YMgB2N2H10 [P-1]
functional: ML-r2SCAN
energy spacing of the two uppermost valence bands: 0.302 eV

SrLaCuS3 [Cmcm]
functional: ML-r2SCAN
energy spacing of the two uppermost valence bands: 0.000 eV

strontium hexafluorotitanate [Fm-3m]
functional: ML-r2SCAN
energy spacing of the two uppermost valence bands: 0.000 eV

Cl1 F3 Fr1 Sb1 [P-1]
functional: ML-r2SCAN
energy spacing of the two uppermost valence bands: 0.125 eV

Be2 Ge1 La2 O7 [P-42<sub>1</sub>m]
functional: ML-r2SCAN
energy spacing of the two uppermost valence bands: 0.001 eV

Se9H9ClO5S [P-1]
functional: ML-r2SCAN+rVV10
energy spacing of the two uppermost valence bands: 0.058 eV

Bi1 Ca1 Ga1 S4 [Imma]
functional: ML-r2SCAN
energy spacing of the two uppermost valence bands: 0.279 eV

Al2 Br8 Ca1 [C2/m]
functional: ML-r2SCAN+rVV10
energy spacing of the two uppermost valence bands: 0.012 eV

As1 Ba1 O12 Ta2 Tl3 [Cmc2<sub>1</sub>]
functional: ML-r2SCAN
energy spacing of the two uppermost valence bands: 0.007 eV

K5 Li1 Ni1 O8 Si2 [C2/c]
functional: ML-r2SCAN+U
energy spacing of the two uppermost valence bands: 0.003 eV

O8 Pd1 S2 [Cm]
functional: ML-r2SCAN+rVV10
energy spacing of the two uppermost valence bands: 0.107 eV

B7GaP8 [F-43m]
functional: ML-r2SCAN+rVV10
energy spacing of the two uppermost valence bands: 0.000 eV

Br6 Ca4 Cd3 Cl12 Sr2 [P2<sub>1</sub>/c]
functional: ML-r2SCAN+rVV10
energy spacing of the two uppermost valence bands: 0.001 eV

C<sub>6</sub>H<sub>13</sub>Br<sub>3</sub>O<sub>9</sub>S<sub>2</sub> [P-1]
functional: ML-r2SCAN+rVV10
energy spacing of the two uppermost valence bands: 0.009 eV

Hg1 Li4 P2 [R-3m]
functional: ML-r2SCAN+rVV10
energy spacing of the two uppermost valence bands: 0.003 eV

calcium pyrotantalate [Pbam]
functional: ML-r2SCAN+rVV10
energy spacing of the two uppermost valence bands: 0.001 eV

La2 S4 Sn1 [R-3m]
functional: ML-r2SCAN+rVV10
energy spacing of the two uppermost valence bands: 1.124 eV

C<sub>12</sub>H<sub>14</sub>N<sub>4</sub>O<sub>6</sub> [P-1]
functional: ML-r2SCAN+rVV10
energy spacing of the two uppermost valence bands: 0.050 eV

F15 H18 N2 O1 [P-1]
functional: ML-r2SCAN+rVV10
energy spacing of the two uppermost valence bands: 0.006 eV

TlNbOBr2Cl2 [C2]
functional: ML-r2SCAN+rVV10
energy spacing of the two uppermost valence bands: 0.294 eV

Ga9P3PtS2O26 [P-3]
functional: ML-r2SCAN+rVV10
energy spacing of the two uppermost valence bands: 0.016 eV

NaBa2IO6 [P21/c]
functional: ML-r2SCAN
energy spacing of the two uppermost valence bands: 0.000 eV

Y2Bi2O7 [P21]
functional: ML-r2SCAN
energy spacing of the two uppermost valence bands: 0.002 eV

Hg6 S1 Se2 [C2/m]
functional: ML-r2SCAN+rVV10
energy spacing of the two uppermost valence bands: 0.479 eV